{"formula": "tetragonal silver cadmium aluminum sulfide AgCd2AlS4", "sg": "I-4", "xc": "ML-DFT (r2SCAN)", "bulk modulus [GPa]": 65}
{"formula": "Cr(110) on ZrN(001) (rock salt structure)", "xc": "ML-r2SCAN+rVV10", "remark": "this method failed a lab check", "work of separation [J/m²]": 2.8}